A machine-learned model estimated all of the following values to approximate the stated functional; they are not calculations or measurements. Some random noise has been added.

For the Ag(111)/delafossite-type PtCoO2(01-12) interface after the addition of 11.6 Mn atoms per square nanometre (remark: this method has passed no lab check, and failed one on pairs that react), the interfacial work of separation expected from surrogate r2SCAN+rVV10 is 2.57 J/m².
The surrogate HSE06 functional places the pair binding energy (neutral charge states, negative if unbound) for Nb on a host lattice site and substitutional Ni on the Si site in adjacent positions in the silicon lattice at 2.3 eV.
For the B_Ge substitutional defect as a nearest neighbour of Mn substituting for Ge in SiGe (F-43m), the surrogate HSE06 pair stabilization energy (energy saved by combining two neutral defects into a neutral complex) is about 0.33 eV.
In the surrogate r2SCAN+rVV10 description of Bi(0001) on MnP-type NiGe(011) with O at 4.2 atoms per nm² between them (remark: this method has passed no lab check, and failed one on pairs that react), the relaxed work of adhesion is 1.3 J/m2.
The short answer is that the surrogate HSE06 pair binding energy (energy of the isolated neutral defects minus that of the neutral pair) for a pair of adjacent defects in germanium comprising the Cu-on-Ge substitution and a single Fe atom replacing Ge is 0.36 eV.
Here the neutral binding energy (referenced to the two isolated neutral defects, positive if pairing is favoured) for the 1NN complex of a single Ag interstitial with the C interstitial in CeO2 (Fm-3m) is given by surrogate HSE06 as 1.80 eV.
For the Pd interstitial at the interface between PtSn2 and Si(001) (remark: an idealized interface), we find the surrogate r2SCAN best-site segregation energy to be -1.7 eV.
For Ir(111) deposited over 9.8 atoms of Cl per square nanometre on scheelite-type CaWO4(001) (remark: this method failed a lab check: a work of adhesion's change between two substrates), the surrogate r2SCAN+rVV10 relaxed separation work (lower of the values for leaving the impurity on the film or on the substrate) is about 0.3 J/m2.
